{"formula": "Mg6ThO8", "sg": "Fm-3m", "xc": "ML-DFT-r2SCAN", "modulus of elasticity in shear [GPa]": 75}